Estimates, from a fitted model

Columns: ML-estimated highest Γ-point phonon frequency [cm-1]; ML-estimated mean atomic volume [Å³]; ML-estimated room-temperature thermal conductivity [W/mK]
Ca3GaH2O8: 2100 11.61 1.9
Ba<sub>0.5172</sub>Ca<sub>1.2068</sub>H<sub>2.447</sub>Cl: 1100 16.57 2.1
Ge<sub>3</sub>In<sub>4</sub>: 200 25.0 12
Ca2InSiSbO8: 950 12.43 2.0
TlAsH<sub>2</sub>O<sub>4</sub>: 2100 13.80 1.1
CrTiSe<sub>5</sub>: 350 21.4 1.2
YS<sub>6</sub>: 530 23.8 2.9
Ta<sub>5</sub>Te<sub>4</sub>: 210 22.7 3.7
SmCrGe<sub>2</sub>O<sub>7</sub>: 880 12.25 3.3
Ca<sub>0.8</sub>Mg<sub>0.2</sub>N<sub>6</sub>: 2200 13.39 3.9
Pr<sub>2</sub>MnCoO<sub>6</sub>: 630 11.62 2.6
Ca2CdO3: 480 13.53 5.5
AlInAs<sub>2</sub>: 360 25.0 8.0
Rb3Sb2Cl9 (Pnma): 310 31.7 0.48
Zn<sub>3</sub>Sn<sub>2</sub>Te<sub>6</sub>: 200 30.8 1.5
CsNaLaErS<sub>4</sub>: 280 27.3 1.4
RbInH8N4: 3300 11.20 2.3
CsNbGe<sub>3</sub>O<sub>9</sub>: 990 15.94 1.8
Cu<sub>0.2</sub>Li<sub>0.8</sub>ZnP: 410 15.93 3.6
Mn<sub>0.89</sub>Mg<sub>0.11</sub>Sb<sub>2</sub>O<sub>4</sub>: 710 15.98 2.4
Nb<sub>3</sub>Bi<sub>3</sub>Sn<sub>2</sub>Te<sub>14</sub>: 200 30.1 0.70
RbCrO2: 570 13.10 3.7
LiIn0.7Al0.3S2: 460 21.6 3.6
GdAsN<sub>4</sub>: 1200 13.19 7.3
CoPH<sub>2</sub>O<sub>5</sub>: 3200 9.20 3.5
MgCuSe<sub>2</sub>: 270 21.9 6.5
Hf<sub>3</sub>GeC<sub>2</sub>: 630 14.50 28
CuAl<sub>0.9</sub>Ga<sub>0.1</sub>S<sub>2</sub>: 460 18.49 3.0
ScGa<sub>2</sub>F<sub>9</sub>: 670 13.07 4.2
LiV2Te5: 330 24.6 0.9
Ni2FeSbO6: 700 10.30 8
Te<sub>0.23</sub>Se<sub>0.77</sub>: 230 27.8 1.3